Estimated by a model fitted to DFT

* cubic PdCu3(111) grown on corundum-type Mg4Nb2O9(0001): ML-estimated r²SCAN+rVV10 (remark: this method failed a lab check: work of separation) work of separation W_sep 0.86 J/m²